- NiMoF6 [R-3]: ML-r2SCAN+U effective mass of holes 15.1 mₑ
- Nb6NiCu [Pm-3, cubic], (100) face: ML-RPBE RPBE adsorption energy of CO -2.31 eV
- monolayer WS2 on Ta(110): ML-r2SCAN+rVV10 with HSE06 band edges (remark: this method failed a lab check) n-type SBH 0.84 eV
- Y4CdS7 [C2/m, monoclinic], (31-1) face: ML-r2SCAN+rVV10 surface energy σ 0.72 J/m^2